Approximate values: calculated results with some random noise added.

At the approximate DFT-HSE06 level, the transition level above valence band (+2/+1) for a W_Hf-Zr_Hf pair in m-hafnium oxide is 3.0 eV.
Estimated lowest energy found relative to the nearest pair (charge -4, 4.56 Å apart) for a Mg_Zr-Sr_Zr pair in monoclinic zirconia (P21/c) (approximate DFT-r2SCAN): 0.09 eV.
For the upper bound on the migration barrier (in all three dimensions) of C migration by the interstitial mechanism in La2O3 (P-3m1, hexagonal, charge +4) (remark: The lowest form's or the saddle's largest moves, in the smaller cell and then in HSE06, add up to over 0.8 Å, so HSE06's value is less sure), approximate DFT-r2SCAN yields 2.96 eV.
The short answer is that the approximate PBE0 transition level above valence band (+5/+3) for a C_O-Mg_Ga pair in β-gallium oxide (remark: C_O–Mg_Ga(+5) has rearranged away from the named sites; C_O–Mg_Ga(+5) may not be converged; the host may rearrange around C_O–Mg_Ga(+3); the host may rearrange around C_O–Mg_Ga(+5)) is about 2.5 eV.
For substitutional Te on Ge or Si sites at the Ge/Si0.25Ge0.75(001) interface (at a coverage of 1.59 × 10¹⁴ atoms cm⁻²) (remark: the alloy is an ordered stand-in), the segregation energy (from the interior of Si0.25Ge0.75) at the approximate DFT-r2SCAN level of theory is about -0.04 eV.
Density functional theory with approximate DFT-HSE06 puts the binding energy (positive if they attract) (between neutral defects) for P on Si's site next to Si on Hf's site in HfSiO4 (I41/amd) at about 1.9 eV.
As for a GaSe/Sb2Te3 heterobilayer (remark: this method failed a lab check: barrier for holes), the hole barrier from the lower sheet into the upper with approximate r2SCAN+rVV10 with HSE06 band edges comes out at 1.56 eV.
